Estimated by a model fitted to DFT

Formula & Symmetry & Case & Theory & Remark & Result \\
\hline
bixbyite Y2O3 & - & C substituting for O adjacent to a single N atom replacing O & ML-predicted HSE06 & - & pair binding energy (C_O(+2) + N_O(-1) → C_O–N_O(+1)) 2.66 eV \\
rutile SnO2 & - & first-neighbour pair formed by W on the Sn sublattice and substitutional Al on the Sn site & ML-estimated HSE06 & - & binding energy at E_F = the valence band's top 0 eV \\
wurtzite GaN & - & first-neighbour pair formed by the As-on-N substitution and interstitial C & ML-HSE06 & shallow levels aren't counted & transition level above valence band (+1/0) 1.99 eV \\
monoclinic HfO2 & P21/c & Li_Hf-Li_i complex & surrogate HSE06 & shallow levels aren't counted & distance of the +2/+1 level below the conduction band 5.36 eV \\
ZB GaAs & - & fluorine in place of one arsenic atom beside a beryllium atom occupying a gallium site & estimated HSE06 & - & association energy for Be_Ga(-1) + F_As(+2) → Be_Ga–F_As(+1) 1 eV \\
α-Al2O3 & R-3c & Be_Al substitution next to Zn replacing an Al atom & ML-estimated HSE06 & shallow levels aren't counted & transition level above valence band (0/-1) 1.31 eV \\
bulk 2H-MoS2 & - & nearest-neighbor pair of a tungsten atom occupying a molybdenum site and germanium on the molybdenum site & surrogate HSE06 & - & binding energy at E_F = the conduction band's bottom -0.18 eV \\
α-quartz SiO2 & P3221 & vacant Si site adjacent to one Mg atom in place of a host Si atom & ML-predicted HSE06 & - & stabilization energy of the pair in Mg_Si(-2) + v_Si(0) → Mg_Si–v_Si(-2) 2.12 eV \\
β-Ga2O3 & - & Zr_Ga-Ni_i pair & ML-predicted HSE06 & - & Fermi-level-dependent binding energy at the host's own trapped hole's level -0.91 eV \\
4H-SiC & - & first-neighbour pair formed by the N_Si substitutional defect and substitutional Sn on the C site & surrogate HSE06 & shallow levels aren't counted & (0/-1) level measured from the valence band maximum 2.37 eV \\
c-Si & - & Ag_Si-O_i pair & estimated HSE06 & - & pair binding energy at total charge -1 0.5 eV \\
TiO2 & - & F_i, q = +1, rutile & estimated r2SCAN & - & migration barrier 1.56 eV \\
bixbyite In2O3 & - & substitutional Ti on the In site with N on the O sublattice as its nearest neighbour & ML-predicted HSE06 & - & complex binding energy, N_O(+4) + Ti_In(+1) → N_O–Ti_In(+5) -1.03 eV \\
B4 ZnO & - & Na_Zn substitution beside carbon substituting for oxygen & ML-estimated HSE06 & - & complex binding energy for total charge +1 1.57 eV \\
HfZrO4 & Pc & first-neighbour pair formed by one Zn atom in place of a host Zr atom and the Mn interstitial, an ordered alloy & ML-predicted HSE06 & - & binding energy (positive if they attract) (Zn_Zr(-2) + Mn_i(+2) → Zn_Zr–Mn_i(0)) 1.79 eV \\
β-Si3N4 & - & Hf on Si's site next to P on Si's site & estimated HSE06 & shallow levels aren't counted & -2/-3 thermodynamic level (from VBM) 4.89 eV \\
α-SnO & P4/nmm & substitutional Ag on the Sn sublattice next to a Ge atom occupying a Sn site & estimated HSE06 & - & binding energy for Ag_Sn(+1) + Ge_Sn(0) → Ag_Sn–Ge_Sn(+1) 0.18 eV \\
fluorite CaF2 & - & H_i defect immediately neighbouring B on the Ca sublattice & estimated HSE06 & - & binding energy with pair and constituents neutral 5.17 eV \\
hexagonal La2O3 & - & Hf_La-P_O pair & ML-estimated HSE06 & shallow levels aren't counted & 0/-2 ionization level above the VBM 4.96 eV \\
quartz-type GeO2 & - & Li on Ge's site next to N on O's site & ML-HSE06 & shallow levels aren't counted & transition level above valence band (+1/0) 2.11 eV \\
monoclinic ZrO2 & - & 1NN complex of Se substituting for O with Si substituting for Zr & ML-estimated HSE06 & - & binding energy (positive if they attract) (Se_O(0) + Si_Zr(-2) → Se_O–Si_Zr(-2)) 0.95 eV \\
sinoite (Si2N2O) & - & F-on-O substitution and an interstitial Cu atom on neighbouring sites & estimated HSE06 & - & association energy for F_O(-1) + Cu_i(-1) → F_O–Cu_i(-2) 0 eV \\
SiGe, ordered as zinc blende (the real alloy is random) & - & interstitially diffusing B in the +3 charge state & ML-HSE06 & - & migration barrier 0.66 eV \\